Predictions of a model fitted to DFT.

Ba2Mo2F11 (space group P32) / ML-hybrid DFT (HSE06) / predicted band gap: 1.89 eV
TlAc3O6 (space group Cmc21), (021) surface / ML-DFT (r2SCAN) / ionization energy: 4.83 eV
Sc3Si5 on an O-terminated diamond(111) substrate / ML-r2SCAN with HSE06 band edges (remark: this method failed a lab check) / electron barrier: 3.38 eV
Al2Ga4Si3C9 (space group Pm, monoclinic) / ML-DFT (r2SCAN) / predicted band gap: 1.11 eV
amorphous SiO2/HfO2 with an oxide layer of 75% Y and 25% Ho / ML-DFT (r2SCAN) (remark: a learned potential made the glass; this method failed a lab check; the HfO2 is largely crystalline) / threshold shift: -0.377 V
Sr3Cs (space group Fm-3m, cubic) / ML-DFT (r2SCAN) / plasma frequency: 2.31 eV
Tb2Pt6Sb (space group C2/m, monoclinic) / ML-DFT (r2SCAN) (remark: 4f levels left out) / predicted band gap: 0.00 eV
erbium disilicate (Er2Si2O7) (space group P2_1/m, monoclinic), Si vacancy (V_Si) / ML-hybrid DFT (HSE06) (remark: further charges may be stable; 4f levels left out) / transition level above valence band (+1/0): 2.03 eV
Cmc21 Si2N2O(110) on I-42d CuGaTe2(110) / ML-r2SCAN+rVV10 with HSE06 band edges / valence offset (film less substrate): -2.15 eV
Sr3GeO5 (space group P4/ncc, tetragonal), Sb atom occupying a Ge lattice site (Sb_Ge), at the allowed chemical potentials that minimize its formation energy / ML-r2SCAN with HSE06 band edges (remark: further charges may be stable) / formation energy with Fermi level in mid gap: 1.22 eV
NaAg2Rh6F21 (space group Pnnm, orthorhombic) / ML-hybrid DFT (HSE06) / electronic permittivity: 3.14
gallium phosphide (GaP) (space group F-43m, cubic), C atom occupying a P lattice site (C_P) / ML-hybrid DFT (HSE06) (remark: further charges may be stable) / transition level above valence band (0/-1): 0.05 eV
Na2BaTe2 (space group R-3m), temperature: 300 / ML-r2SCAN+rVV10 / mean lattice thermal conductivity with one isotope of each element at 300 K by the Boltzmann equation in r2SCAN: 2.45 W/(m K)
SrBiSe3 (space group C2/m) / ML-r2SCAN and r2SCAN+rVV10 / static dielectric constant: 30.6
Cr7Sn16Pt35Rh5W(001) surface (space group P4/mmm, tetragonal) / an ML model of the study of adsorption in HSE06 (starting from r2SCAN's structures) / adsorption energy of N by HSE06: 1.02 eV
HfZrO4 (space group P-4m2), interstitial Cu / an ML model of the study of a defect (r2SCAN, against HSE06's band edges) (remark: further charges may be stable) / defect's formation energy in mid-gap, under the growth that favours it: 2.88 eV
non-crystalline Hf–Al–Nb–O (27.69 at.% Hf, 5.81 at.% Al, 0.68 at.% Nb and 65.81 at.% O) / ML-r2SCAN+rVV10 (remark: a learned potential made the glass) / Young's modulus: 152 GPa
C2/c Li3TaO4(001)/Fm-3m SrF2(111) heterostructure / ML-r2SCAN+rVV10 with HSE06 band edges / valence offset (film less substrate): 2.37 eV
non-crystalline Si–Mg–O–N (34.2 at.% Si, 1.4 at.% Mg, 53.4 at.% O and 10.9 at.% N) / ML-DFT (r2SCAN) (remark: a learned potential made the glass) / formation energy: -2.52 eV/atom
Li5Bi (space group Pmmn) / ML-DFT (r2SCAN) / shear modulus: 15.5 GPa
amorphous SiO2/HfO2 stack with a layer of scandium oxide at a cation areal density of 3.6×10¹⁴ cm⁻² / ML-DFT (r2SCAN) (remark: a learned potential made the glass; this method failed a lab check; the HfO2 is largely crystalline) / threshold shift: -0.118 V
non-crystalline Si–B–Ti–O (23.6 at.% Si, 8.3 at.% B, 2.8 at.% Ti and 65.3 at.% O) / ML-r2SCAN+rVV10 (remark: a learned potential made the glass) / formation energy: -2.90 eV/atom
Pm-3m TbMg(110)/P6_3/mcm Zr5Si3(10-10) interface, coincidence cell 3 / ML-r2SCAN+rVV10 (remark: this method failed a lab check) / work of separation: 2.74 J/m²
non-crystalline BiAsSe (atomic ratio Bi:As:Se = 38:33:29) / ML-r2SCAN+rVV10 (remark: a learned potential made the glass) / formation energy: -0.11 eV/atom
HfZrAg3 (space group P4/nmm, tetragonal) / ML-DFT (r2SCAN) / predicted band gap: 0.00 eV
a-CoLaP (atomic ratio Co:La:P = 83:5:12) / ML-DFT (r2SCAN) (remark: a learned potential made the glass) / formation energy: -0.07 eV/atom
bcc gallium (space group Im-3m, cubic), Hf in dilute solid solution / ML-DFT (r2SCAN) / heat of solution from its element: -0.94 eV
Mo3S4 on c-BN(001) / ML-r2SCAN with HSE06 band edges (remark: this method failed a lab check) / electron barrier: 3.54 eV
ordered Cs0.6Rb0.4BaPrTe3 (space group P2_1/m, monoclinic) / ML-r2SCAN+rVV10 / bulk modulus: 28.7 GPa
Sr3Ti3O8 (space group C2/m, monoclinic), neutral O vacancy (V_O), oxygen chemical potential at its upper limit / ML-DFT (r2SCAN) / formation energy: 5.95 eV
CoAl(110)/Al-terminated AlB2(0001) interface / ML-r2SCAN+rVV10 (remark: this method failed a lab check) / work of separation: 3.42 J/m²
NaLaP2O7 (space group Pnma, orthorhombic) / ML-hybrid DFT (HSE06) / electronic permittivity: 2.62